Surrogate-model predictions

With ML-estimated r2SCAN+rVV10, we obtain for monoclinic BaBiO3(10-1)/orthorhombic PtO2(010) a work of separation of 1.89 J/m².
Calculations on P63/mmc Ru(10-11) on P6/mmm ZrB2(0001) with ML-estimated r2SCAN+rVV10 yield a work of separation of 5.64 J/m².
Calculations on trigonal PtSe2(0001)/hexagonal Hf5Ge3(10-10) with ML-estimated r2SCAN+rVV10 yield a work of separation of 2.28 J/m².
With ML-estimated r2SCAN+rVV10, we obtain for cubic KI(100)/hexagonal CdS(10-10) a work of separation of 0.3 J/m².
With ML-estimated r2SCAN+rVV10, we obtain for orthorhombic Ru5Si3(110)/orthorhombic Cr3C2(001) a work of separation of 5.01 J/m².
Calculations on I-42m Cu2ZnGeSe4(001) on R-3 CaSnO3(10-14) with ML-estimated r2SCAN+rVV10 yield a work of separation of 0.64 J/m².
Calculations on orthorhombic V2C(010)/rhombohedral ZnCO3(10-14) with ML-estimated r2SCAN+rVV10 (remark: this method failed a lab check: work of separation) yield a work of separation of 1.9 J/m².
Calculations on hexagonal Zr(0001)/hexagonal WS2(0001) with ML-estimated r2SCAN+rVV10 (remark: this method failed a lab check: work of separation) yield a work of separation of 2.36 J/m².
With ML-estimated r2SCAN+rVV10, we obtain for Fm-3m Ir(100) on P21 Te2O5(001) (remark: this method failed a lab check: work of separation) a work of separation of 1.88 J/m².
Calculations on cubic LaRh2(110)/tetragonal FeNi(100) with ML-estimated r2SCAN+rVV10 yield a work of separation of 3.57 J/m².
Calculations on rhombohedral ZnTiO3(0001)/orthorhombic YAlO3(110) with ML-estimated r2SCAN+rVV10 yield a work of separation of 1.78 J/m².
With ML-estimated r2SCAN+rVV10, we obtain for CuPd(110) on top of S-terminated Ti2SC(0001) (211 MAX structure) (remark: this method has passed no lab check, and failed one on pairs that react) a work of separation of 1.92 J/m².